Estimates, from a fitted model

# ML-estimated Debye temperature [kelvin]; ML-estimated thermal conductivity [W/(m K)]; ML-estimated melting point [K]
Cu0.309Zn1.751Te3 is 200 1.36 1000
cubic Mn6W6N (#227) is 370 5.6 1900
Lu0.6Tb0.4MnSi is 350 3.32 1800
B12C2Ga is 1100 26.2 2200
NbP2Ni2 is 430 15.3 1600
SmSi2N2 is 510 13.5 1900
Fe0.9Ga0.1 is 400 22.0 1500
InSAg2 is 180 14.0 980